At the ML-DFT (r2SCAN) level, amorphous Hf42Si29Zr29 oxide (remark: a learned potential made the glass) shows an εs of 14.3.

At the ML-DFT (r2SCAN) level, a HfCo/In2AsP(001) Schottky contact shows an interfacial energy γ of 0.25 J/m^2.

At the ML-r2SCAN+rVV10 level, the (010) face of yttrium ruthenium telluride (Y4RuTe3) (space group Cmmm, No. 65) shows a γ_surf of 0.63 J/m^2.

According to ML-DFT (r2SCAN), glassy SiO2-Y2O3-SrO (molar ratio 78.5:10.5:11) (remark: a learned potential made the glass) has an εs of 7.12.

At the ML-DFT (r2SCAN) level, Y3ScAlRu2Pt (space group Cm, No. 8) shows an estimated band-gap energy of 0.00 eV.

At the ML-r2SCAN+rVV10 level, a stack of two ThTe2I2 monolayers (remark: this method failed a lab check) shows an energy per unit area required to separate the layers of 0.214 J/m^2.

According to ML-DFT (r2SCAN), the (013) surface of MnFe5 (space group Amm2) has a WF of 4.17 eV.

According to ML-r2SCAN+rVV10, glassy B56Zr26C12H6 (ρ = 1.872 g/cm³) (remark: a learned potential made the glass) has a per-atom formation energy of -0.30 eV per atom.

At the ML-DFT (r2SCAN) level, tin rhenium fluoride (SnReF6) (space group Fm-3m, No. 225) (remark: without LO-TO splitting) shows a top zone-centre optical mode of 617 cm^-1.

At the ML-DFT (r2SCAN) level, SrMn3Cu10Sb2As3 (space group C2, No. 5) shows a G-modulus of 33.3 GPa.

According to ML-DFT (r2SCAN), ruthenium phosphide (Ru2P) (space group P-62m, No. 189) (remark: without LO-TO splitting) has a top zone-centre optical mode of 413 cm^-1.

At the ML-r2SCAN with HSE06 band edges level, a Zr substitutional on Sc in scandium niobium oxide (ScNbO4) (space group P2/c, No. 13) (remark: further charges may be stable) shows a (+/0) CTL above the VBM of 4.42 eV.

At the ML-DFT (r2SCAN) level, a pair of Ti_La and La_Ti antisite defects in lanthanum titanium oxide (La2Ti2O7) (space group Fd-3m, No. 227) (charge: 0) shows an energy cost of swapping two nearby atoms of 2.65 eV.

At the ML-DFT (r2SCAN) level, melt-quenched amorphous Fe70Zr18C9Ca3 (remark: a learned potential made the glass) shows a mass density ρm of 6.97 g/cm^3.

According to an ML model of a dielectric-dependent hybrid+SOC, PbZrxSn1−xO3 (x = 0.75)/PbHfxTi1−xO3 (x = 0.25) (substrate: PbZr0.75Sn0.25O3(001)) (remark: this method failed a lab check) has a conduction band offset of PbHf0.25Ti0.75O3 with respect to PbZr0.75Sn0.25O3 of -0.90 eV.

According to ML-DFT (r2SCAN), the (201) face of barium manganese oxide (BaMnO2) (space group Cmme, No. 67) has a γ_surf of 0.76 J/m^2.

At the ML-hybrid DFT (HSE06) level, barium magnesium fluoride (Ba6Mg11F34) (space group P-1, No. 2) shows a high-frequency dielectric constant of 2.14.

According to ML-DFT (r2SCAN), amorphous Hf55Y27Ga18 oxynitride with 48% N (remark: a learned potential made the glass) has an εs of 21.5.

At the ML-r2SCAN+rVV10 level, monolayer SnS on NiSi2(110) shows a work of adhesion W_adh for rigid separation of 0.62 J/m^2.

At the ML-r2SCAN+rVV10 level, glassy La2O3-Al2O3-SiO2 (molar ratio 41.4:38.7:19.8) (remark: a learned potential made the glass) shows a mass density ρm of 4.76 g/cm^3.

At the ML-hybrid DFT (HSE06) level, the (010) face of sodium aluminum iodide (NaAlI4) (space group P2_1/c, No. 14) (from the bulk band edges) shows a VBM depth below vacuum of 7.05 eV.

According to ML-r2SCAN with HSE06 band edges, Cd on Be's site in CdBeO2 (space group Pna21) (in the growth that favours it most) (remark: further charges may be stable) has a midgap formation energy of 1.35 eV.

According to ML-DFT (r2SCAN), Ir3Hf deposited on a-HfO2, with 2 O/nm² at the interface (remark: a learned potential made the glass; this method failed a lab check) has an effective work function (EWF) of 4.50 eV.

At the ML-r2SCAN+rVV10 with HSE06 band edges level, TiN(100)/1L-PtSe2 (remark: this method failed a lab check) shows a Schottky barrier Φn of 0.49 eV.